Machine-learning estimates for real and hypothetical materials (not calculations):

formula & symmetry & method & Fermi-level DOS including spin-orbit effects [per eV per atom] \\
\hline
Ta$_5$AgB$_2$ & I4/mcm & ML-r2SCAN & 0.550 \\
CsHg$_2$F$_7$ & Cmmm & ML-r²SCAN+rVV10 & 0.277 \\
Ce$_2$InCl$_8$F$_2$ & Pmmm & ML-r²SCAN+rVV10 & 0.76 \\
Ba$_2$Zn$_4$Sn$_3$Sb & P$\bar{4}$m2 & ML-r2SCAN & 0.222 \\